Surrogate-model predictions for real and hypothetical materials (not calculations).

At the ML-r²SCAN+rVV10 with HSE06 band edges level, the Fm3̄m TiC(100)/F4̄3m GaAs(100) interface (remark: this method failed a lab check) shows an n-type SBH of 1.1 eV.